According to ML-r²SCAN, triclinic Sr<sub>2</sub>SnS<sub>4</sub> (P-1, No. 2) (temperature: 300) has a Tr(κ<sub>L</sub>)/3 of the isotopically pure material at 300 K (BTE, r2SCAN functional) of 0.97 W m⁻¹ K⁻¹.
At the ML-r²SCAN level, TiWGe (Pnma) shows a shear modulus of elasticity of 94 GPa.
At the ML-r²SCAN level, hexagonal Hf<sub>4</sub>P<sub>2</sub>AsSe (P-6m2, No. 187) shows a ħω_p of 3.78 eV.
At the ML-r2SCAN with HSE06's shift level, amorphous Si<sub>0.89</sub>Te<sub>0.11</sub>O<sub>0.918</sub>N<sub>0.721</sub> (remark: a learned potential made the glass; this method failed a lab check) shows an estimated E<sub>Tauc</sub> of 3.99 eV.
According to ML-r²SCAN, Lu4Ta12O35Se (Cm) has a hole effective mass m<sub>h</sub>* of 8.3 m0.
At the ML-GW (G0W0@r2SCAN) level, Ca2Mo2(CN2)N2 (R-3m) shows an estimated energy band gap of 0.80 eV.
At the ML-r2SCAN, quasi-harmonic to first order level, Sr2SiO4 (Pnma) shows a r2SCAN-calculated average linear thermal expansivity at T = 300 K of 7.7 ppm/K.
At the ML-r²SCAN level, Hf18Zn3Co2Ir4 (P-3m1) shows a ħω_p of 2.12 eV.
At the ML-r2SCAN+rVV10 level, amorphous (ZnO)<sub>0.54</sub>(SiO<sub>2</sub>)<sub>0.27</sub>(GeO<sub>2</sub>)<sub>0.19</sub> (remark: a learned potential made the glass) shows an elastic modulus (E) of 77 GPa.
At the ML-r²SCAN level, Au3Mo on amorphous Al2O3 (remark: a learned potential made the glass) shows an unrelaxed W<sub>ad</sub> of 0.70 J/m2.
At the ML-r2SCAN+rVV10 level, CaMg<sub>2</sub>Bi<sub>2</sub> (0001) covered by Al (100) (remark: this method failed a lab check) shows an ideal work of separation of 0.86 J/m2.
At the ML-r2SCAN+rVV10 level, a (010)-oriented orthorhombic Y<sub>3</sub>GaO surface (Cmcm, No. 63) shows an E<sub>surf</sub> of 1.23 J/m2.
At the ML-HSE06 level, amorphous Ge<sub>76</sub>Si<sub>7</sub>As<sub>17</sub> (at.%) (remark: a learned potential made the glass) shows an estimated energy gap excluding band tails of 1.58 eV.
According to ML-r2SCAN+rVV10, Pm-3m CsHgF3(110) on Fm-3m BaS(100) (remark: this method failed a lab check) has an ideal work of separation of 0.88 J/m2.
At the ML-r2SCAN+U level, orthorhombic MgNiO<sub>2</sub> (Pna2<sub>1</sub>, No. 33) shows a shear modulus of elasticity of 54 GPa.
According to ML-r2SCAN with HSE06's shift, amorphous Se29Ta71 (remark: a learned potential made the glass; this method failed a lab check) has an estimated E<sub>Tauc</sub> of 2.65 eV.